| formula | method | remark | static dielectric constant |
|---|---|---|---|
| amorphous 81SnO2-19TeO2 (mol%) | ML-DFT (r2SCAN) | a learned potential made the glass | 15.2 |